Estimates, from a fitted model

ML-estimated bulk modulus [GPa]
BaCd2As2O8 is 65
Ta3Te2 is 60
SrCo0.25Ni1.75As2 is 64
CeCu12LuMg is 111
BiEu is 40.5
DySb0.5P0.5 is 77
Li3S9Sb3Tm2 is 44.0
Ge2O13Pb3Y4 is 97